# Values estimated by a neural network for real and hypothetical materials (not first-principles results)

Calculations on Pt (111) (Fm-3m)/CuI (100) (F-43m) with ML-r²SCAN+rVV10 (remark: this method failed a lab check) yield an ideal work of separation (W_sep) of 1.5 J m-2.
With ML-r²SCAN+rVV10, we obtain for NaF (100) (Fm-3m)/SrHfO3 (010) (Pnma) (remark: this method failed a lab check) an ideal work of separation (W_sep) of 1.3 J m-2.
Calculations on C2/m As2Te3(100) on P212121 BaSiO3(001) with ML-r²SCAN+rVV10 (remark: this method failed a lab check) yield an ideal work of separation (W_sep) of 0.3 J m-2.
Calculations on TaC (100) (Fm-3m)/FePt (001) (P4/mmm), lattice match 2 with ML-r²SCAN+rVV10 (remark: this method failed a lab check) yield an ideal work of separation (W_sep) of 3.2 J m-2.
Calculations on Na3Sb (10-10) (P6_3/mmc)/InP (110) (F-43m) with ML-r²SCAN+rVV10 (remark: this method failed a lab check) yield an ideal work of separation (W_sep) of 0.6 J m-2.
Calculations on Sn (110) (I4_1/amd)/CaIn2P2 (0001) (P6_3/mmc), lattice match 2 with ML-r²SCAN+rVV10 (remark: this method failed a lab check) yield an ideal work of separation (W_sep) of 1.6 J m-2.
With ML-r²SCAN+rVV10, we obtain for LiCl (100) (Fm-3m)/NbRu (101) (P4/mmm) (remark: this method failed a lab check) an ideal work of separation (W_sep) of 0.8 J m-2.
Calculations on Hf5Ge3 (10-10) (P6_3/mcm)/C (110) (Fd-3m) with ML-r²SCAN+rVV10 (remark: this method failed a lab check) yield an ideal work of separation (W_sep) of 4.9 J m-2.
With ML-r²SCAN+rVV10, we obtain for Pm-3m TiRu(110) on Fdd2 Sr3As4(010), fit 2 (remark: this method failed a lab check) an ideal work of separation (W_sep) of 2.0 J m-2.
Calculations on K2PtS2 (001) (Immm)/Ge (100) (Fd-3m), lattice match 2 with ML-r²SCAN+rVV10 (remark: this method failed a lab check) yield an ideal work of separation (W_sep) of 0.5 J m-2.
With ML-r²SCAN+rVV10, we obtain for P-6m2 WC(10-11) on Pm-3m ScPt3(100) (remark: this method failed a lab check) an ideal work of separation (W_sep) of 4.8 J m-2.
Calculations on TiN (100) (Fm-3m)/Hf2Si (101) (I4/mcm) with ML-r²SCAN+rVV10 (remark: this method failed a lab check) yield an ideal work of separation (W_sep) of 2.4 J m-2.
With ML-r²SCAN+rVV10, we obtain for R-3c Al2O3(0001) on Pnma SnSe(100) (remark: this method failed a lab check) an ideal work of separation (W_sep) of 0.7 J m-2.
Calculations on Cs2PtC2 (11-20) (P-3m1)/AlAs (110) (F-43m) with ML-r²SCAN+rVV10 (remark: this method failed a lab check) yield an ideal work of separation (W_sep) of 0.5 J m-2.
Calculations on BiOCl (001) (P4/nmm)/CuGaSe2 (110) (I-42d), lattice match 2 with ML-r²SCAN+rVV10 (remark: this method failed a lab check) yield an ideal work of separation (W_sep) of 0.2 J m-2.
Calculations on ZnGa2Se4 (100) (I-4)/TiAl3 (001) (I4/mmm) with ML-r²SCAN+rVV10 (remark: this method failed a lab check) yield an ideal work of separation (W_sep) of 1.8 J m-2.